Rough figures, taken from calculations and perturbed at random.

Property: metastable transition level above valence band (-1/-2); system: a defect pair of Mg at the Hf position and Mg at the Hf position in HfZrO4 (Pc, ordered alloy structure) (remark: the host may rearrange around Mg_Hf–Mg_Hf(-2)); approximate DFT-r2SCAN value: about 0.18 eV.
What does approximate DFT-HSE06 give for the metastable transition level above valence band (+1/0) of a defect pair of Ge at a substitutional site and a Si self-interstitial in diamond cubic Si (Fd-3m)? 0.70 eV.
The metastable transition level above valence band (0/-1) obtained with approximate DFT-HSE06 for a defect pair of Ga at the Al position and Si at the Al position in wurtzite AlN is 5.1 eV.
The approximate DFT-HSE06 result for the metastable transition level above valence band (-3/-4) of a defect pair of Ga at the Hf position and Ta at the Hf position in HfZrO4 (Pc, ordered alloy structure) (remark: some electrons of Ga_Hf–Ta_Hf(-4) may be the host's own; the host may rearrange around Ga_Hf–Ta_Hf(-4)) is 5.58 eV.
With the approximate DFT-HSE06 functional, the metastable transition level above valence band (+1/0) for a defect pair of the Ga vacancy and a H interstitial in InGaZnO4 (P2/m, ordered alloy structure) (remark: the host may rearrange around v_Ga–H_i(+1); the host may rearrange around v_Ga–H_i(0)) works out to about 2.1 eV.
Density functional theory with approximate DFT-r2SCAN puts the metastable transition level above valence band (0/-1) for a Cu interstitial in quartz (SiO2) (P3_221) (remark: the host may rearrange around Cu_i(-1)) at about 4.54 eV.
We consider P on Si's site next to a vacancy of Zr in ZrSiO4 (I41/amd) (remark: P_Si–v_Zr can rearrange into a lower defect), for which the approximate DFT-r2SCAN metastable transition level above valence band (-1/-2) is 0.66 eV.
With the approximate DFT-HSE06 functional, the metastable transition level above valence band (+1/0) for a defect pair of Zr at the La position and a H interstitial in hexagonal La2O3 (P-3m1) works out to about 2.16 eV.
For the metastable transition level above valence band (-5/-6) for a defect pair of P at the Si position and P at the Si position in hafnon (HfSiO4) (remark: some electrons of P_Si–P_Si(-6) may be the host's own; P_Si–P_Si(-6) may not be converged; the host may rearrange around P_Si–P_Si(-6)), the approximate DFT-r2SCAN value is about 5.10 eV.
Evaluating the metastable transition level above valence band (+7/+6) for a defect pair of C at the O position and a H interstitial in HfZrO4 (Pc, ordered alloy structure) (remark: the host may rearrange around C_O–H_i(+7); C_O–H_i(+7) may not be converged) with approximate DFT-r2SCAN gives about 1.8 eV.
Entry for B on Al's site next to interstitial N in wurtzite AlN (P63mc) (remark: the host may rearrange around B_Al–N_i(-3); B_Al–N_i(-3) may not be converged): approximate DFT-HSE06 metastable transition level above valence band (-2/-3) = 4.4 eV.
Based on approximate DFT-r2SCAN, the metastable transition level above valence band (-2/-3) for C on Al's site next to F on O's site in α-Al2O3 (R-3c) (remark: C_Al–F_O(-3) has rearranged away from the named sites; C_Al–F_O can rearrange into a lower defect) is estimated at 4.6 eV.
For the metastable transition level above valence band (0/-1) of a defect pair of Be at the Ga position and the Ga vacancy in beta-Ga2O3 (C2/m) (remark: Be_Ga–v_Ga(0) can rearrange into a lower defect; Be_Ga–v_Ga can rearrange into a lower defect), approximate PBE0 yields about 2.29 eV.
In the case of a defect pair of La at the Hf position and Y at the Hf position in monoclinic HfO2, the metastable transition level above valence band (-1/-2) from approximate DFT-HSE06 is about 1.37 eV.
